- La₂Sm₃Pt₃ (P6₃/mcm): ML-DFT-r2SCAN (remark: 4f levels left out) estimated energy gap 0.00 eV
- PbZn₁₁S₁₂ (C2), at 300 kelvin: ML-r2SCAN+rVV10 phonon thermal conductivity of the isotopically pure crystal 5.9 W/(m·K)